Surrogate-model predictions

crystal  functional  remark  interfacial work of separation [J m⁻²]
columbite-type CaNb2O6(100) covered by B2 YbIn(110)  ML-predicted r2SCAN+rVV10  this method failed a lab check: work of separation  1.8
P3121 GeO2(10-10) on I41/amd SrCu2O2(100)  ML-predicted r2SCAN+rVV10  -  1.5
face-centered cubic Au(111) covered by tetragonal Mo3B2(100)  ML-predicted r2SCAN+rVV10  -  3.2
cubic Rb2TeCl6(110) covered by 3C-Ag(110)  ML-predicted r2SCAN+rVV10  this method failed a lab check: work of separation  0.4
cubic antiperovskite Sr3BiN(110) covered by hexagonal Ti(0001)  ML-predicted r2SCAN+rVV10  this method failed a lab check: work of separation  1.2
cubic TmAu(110) covered by cubic Mo3Ge(110)  ML-predicted r2SCAN+rVV10  -  3.4
monoclinic MgMoO4(110) covered by TiSi2(001) [Cmcm]  ML-predicted r2SCAN+rVV10  this method failed a lab check: work of separation  0.6
cubic BaSe(100) covered by tetragonal Ba2SnO4(001)  ML-predicted r2SCAN+rVV10  -  0.4
hexagonal WB2(0001) covered by cubic LaB6(111)  ML-predicted r2SCAN+rVV10  -  3.9
cubic LiCl(100) covered by hexagonal YCuO2(10-10)  ML-predicted r2SCAN+rVV10  -  0.9
Os(0001)/CaCO3(10−14) interface  ML-predicted r2SCAN+rVV10  this method failed a lab check: a work of adhesion's change between two substrates  0.9
rhombohedral NaScO2(10-14) covered by orthorhombic PtGe2(010)  ML-predicted r2SCAN+rVV10  this method failed a lab check: work of separation  0.5
tetragonal CuGaS2(101) covered by cubic antiperovskite Ca3PN(110)  ML-predicted r2SCAN+rVV10  -  1
orthorhombic LaOS(110) covered by orthorhombic K2PtS2(011)  ML-predicted r2SCAN+rVV10  -  0.9
hexagonal AlN(10-10) covered by post-perovskite CaPtO3(010)  ML-predicted r2SCAN+rVV10  -  1.7
I4/mcm Hf2Si(211) on Fm-3m CdO(100)  ML-predicted r2SCAN+rVV10  this method failed a lab check: work of separation  3.1